Machine-learning estimates, not calculations

cubic BAs (space group F-43m), nearest-neighbor pair of substitutional sulfur on the arsenic sublattice and substitutional bromine on the arsenic sublattice; surrogate HSE06; neutral-state association energy 0.47 eV
monoclinic HfO2, nearest-neighbor pair of a Ni atom at an interstitial site and an extra, interstitial Li atom; ML-estimated HSE06; defect-pair binding energy for Li_i(+1) + Ni_i(-1) → Li_i–Ni_i(0) 0.55 eV
β-Ga2O3, extra Mn atom between lattice sites directly beside the Zn-on-Ga substitution; ML-predicted HSE06; fixed-charge binding energy for Zn_Ga(-1) + Mn_i(0) → Zn_Ga–Mn_i(-1) 0.27 eV
diamond cubic Si, nearest-neighbor pair of a Te_Si substitution and palladium in place of one silicon atom; ML-HSE06; reaction energy gain for Pd_Si(0) + Te_Si(+1) → Pd_Si–Te_Si(+1) 1.34 eV